Estimates for ideal, clean interfaces

Compound	Theory	Remark	Work of separation [J/m²]
Fm-3m Co(111) on I4/mmm SrGa4(103)	ML-predicted r2SCAN+rVV10	-	2.8
P6<sub>3</sub>/mmc Co(10-10)/P6<sub>3</sub>mc GaN(10-10) junction	ML-predicted r2SCAN+rVV10	this method failed a lab check: work of separation	2.2
Cmcm HfTe<sub>5</sub>(010)/I4/mmm Pr<sub>2</sub>O<sub>2</sub>Te(101) junction	ML-predicted r2SCAN+rVV10	this method failed a lab check: work of separation	0.5
I4<sub>1</sub>/amd WB(001)/I-42d SiO<sub>2</sub>(100) junction	ML-predicted r2SCAN+rVV10	this method failed a lab check: work of separation	1.9
Fm-3m Ag(111)/P-62m Pt<sub>2</sub>Ge(11-21) junction	ML-predicted r2SCAN+rVV10	-	2.4
Pd(001)–N-ended TaN(10−12) (tungsten carbide structure) interface	ML-predicted r2SCAN+rVV10	this method has passed no lab check, and failed one on pairs that react	2.4
Ce(001)–TiAl-ended Ti<sub>3</sub>AlC(001) (antiperovskite structure) interface	ML-predicted r2SCAN+rVV10	this method has passed no lab check, and failed one on pairs that react	2.4
P4/mmm NbIr(100)/Fm-3m Al(100) junction	ML-predicted r2SCAN+rVV10	-	5.1
Pm-3n Mo3Si(111) on R-3m RbTmO2(0001)	ML-predicted r2SCAN+rVV10	this method failed a lab check: work of separation	0.5
P4<sub>1</sub>32 Mo<sub>3</sub>Al<sub>2</sub>C(100)/P6<sub>3</sub>/mmc InSe(0001) junction	ML-predicted r2SCAN+rVV10	this method failed a lab check: work of separation	0.9
P4/mbm Ta3B2(111) on I-42d AgInS2(110)	ML-predicted r2SCAN+rVV10	this method failed a lab check: work of separation	2.8
P6<sub>3</sub>/mmc Re(0001)/P2<sub>1</sub>/m V<sub>2</sub>O<sub>5</sub>(001) junction	ML-predicted r2SCAN+rVV10	this method failed a lab check: work of separation	1.7